Provenance: each value below was estimated by a machine-learned model emulating the named method, and none was calculated or measured. Some random noise has been added.

The table lists the ML-HSE06 binding energy (cost of moving the two defects far apart, all species neutral) for the first-neighbour pair formed by a vacancy on the O sublattice and Pt occupying one Hf site in HfSiO4 as 5.1 eV.
The binding energy (drop in energy from two distant neutral defects to one neutral pair) obtained with ML-HSE06 for the first-neighbour pair formed by interstitial Cu and S substituting for O in MgO (Fm-3m) is 0.8 eV.
In ML-r2SCAN, the interfacial segregation energy associated with the Co_i defect at the plane of contact between Hf5Ge3 (Mn5Si3 type) and Ge(111) (remark: an idealized interface) is -2.1 eV.
In the case of Tl(0001) on rock salt-type ZrC(001) with 9.9 atoms/nm² of C trapped beneath the film (remark: not checked against measurements), the work of separation after relaxation from ML-r2SCAN is 0.3 J/m2.
With exchange and correlation described by ML-r2SCAN+rVV10, the relaxed separation energy per unit area for an interface holding Si at a dose of 1.2e15 cm^-2 between Cu(001) and TaB(111) (CrB structure) (remark: this method has passed no lab check, and failed one on pairs that react) is 2.8 J/m².
Next is the TiAl(101)/TiSi-ended Mn5Si3-type Ti5Si3(0001) interface with B at a dose of 6.3e14 cm^-2 (remark: not checked against measurements), where ML-r2SCAN puts the relaxed adhesion energy (work per area to split the interface, minimized over which surface keeps the impurity) at 4.0 J/m².
The predicted segregation energy (minimum dopant energy over interface sites minus its energy within the semiconductor) for the Cr interstitial at the interface that Si(110) forms with Ga (remark: an idealized interface), using ML-r2SCAN, is -2.0 eV.
When interstitial Cr at the junction of Ir and Si(110) (remark: an idealized interface) is treated with ML-r2SCAN, the dopant segregation energy is about -2.10 eV.
For bixbyite-type In2O3(110) covered first with N at a coverage of 1/3 ML and then with CuPd(110) (remark: this method failed a lab check: a work of adhesion's change between two substrates), the relaxed film-substrate work of separation expected from ML-r2SCAN+rVV10 is about 0.4 J/m².
Question: For the first-neighbour pair formed by the P-on-W substitution and one N atom in an interstitial position in WS2 (P63/mmc), what is the binding energy (separated minus paired, all defects neutral) in ML-HSE06? Answer: about 1.0 eV.
With the ML-HSE06 functional, the pair stabilization energy (energy saved by combining two neutral defects into a neutral complex) for an interstitial Co atom with one N atom in place of a host O atom as its nearest neighbour in InGaZnO4 works out to 2.66 eV.
Within ML-HSE06, the binding energy for a complex of one Be atom in place of a host Si atom and an extra Au atom between lattice sites at nearest-neighbour separation in SiGe, ordered as zinc blende (the real alloy is random) (remark: all defects neutral) comes to 1.3 eV.
With exchange and correlation described by ML-r2SCAN, the minimum segregation energy (interface minus semiconductor interior, at the most favourable site) for a single Si atom replacing Ge at the boundary between Ge(111) and a film of TaN (remark: an idealized interface) is -0.61 eV.
Applied to the Co(0001)/rock salt-type BaO(001) stack with 10.5 H atoms per square nanometre between the layers (remark: not checked against measurements), ML-r2SCAN gives the interfacial work of separation (both surfaces relaxed, impurity retained by the one that binds it more strongly) as 0.65 J/m².
For the binding energy (neutral pair relative to its separate neutral parts, positive if bound) of a single Au interstitial adjacent to Li on the Ge sublattice in SiGe (F-43m), ML-HSE06 yields about 3.42 eV.
For interstitial O directly beside the Ba-on-Zn substitution in ZnO, the neutral complex binding energy at the ML-HSE06 level of theory is 0.55 eV.
Result for an interstitial Ni atom at the interface that Si(110) forms with Ru (remark: an idealized interface), ML-r2SCAN level, interfacial segregation energy: -1.7 eV.
